Formula; Symmetry; Case; Theory; Surface energy [J/m^2]
Al2Zr5Sc (110); Pbam, No. 55; -; ML-DFT (r2SCAN); 1.8
Hf4CoSi; P4/mcc; (112) surface; ML-DFT (r2SCAN); 2.1
Sn7GaMn14Nb10H2 (201); Cmmm, No. 65; -; ML-DFT (PBEsol); 2.2
ordered Cs0.25Na0.75TaSi2O7 (110); P1, No. 1; -; ML-DFT (r2SCAN); 1.1
SnAlCu8Y2 (221); P42/mmc, No. 131; -; ML-DFT (r2SCAN); 1.4
Ag2BeSiTe2Se2; C2; (110) surface; ML-r2SCAN+rVV10; 0.5
SrMn2GaRe; I4mm; (105) surface; ML-DFT (r2SCAN); 1.2
Si3ReH7 (20-1); P1, No. 1; -; ML-DFT (r2SCAN); 0.2
Pt3TlO6 (010); Cmmm, No. 65; -; ML-DFT (r2SCAN); 1.0
Ta2ErTe4 (101); Pnma, No. 62; -; ML-DFT (r2SCAN); 0.5
CoHf4P (101); P4/mcc, No. 124; -; ML-DFT (r2SCAN); 2.0
Er2Cr2Co3Si10Ni3 (310); Cm, No. 8; -; ML-DFT (r2SCAN); 1.8
Sc2Ag2Al; Cmmm; (111) surface; ML-DFT (r2SCAN); 1.2
Ba2ZnSbP; Cmc21; (130) surface; ML-r2SCAN+rVV10; 0.6
AlCuMg2 (001); P4mm, No. 99; -; ML-DFT (r2SCAN); 0.8
CH3O3PPb (0001); R-3, No. 148; -; ML-r2SCAN+rVV10; 0.1